Approximate values from a learned model for possibly hypothetical materials:

We ran ML-r2SCAN+rVV10 on a (010)-oriented surface of AlPr2YN4 (Ima2) and found that its surface energy σ is 1.42 J/m². When a (0001)-oriented surface of Zn6Dy5Pd (P-3m1) is calculated with ML-r2SCAN, the surface energy σ is 1.30 J/m². When a (010)-oriented surface of IrSbTe4 (P-1) is calculated with ML-r2SCAN, the surface energy σ is 0.16 J/m². We ran ML-r2SCAN on a (110)-oriented surface of Ni12Co3Mo (P4/mmm) and found that its surface energy σ is 2.56 J/m².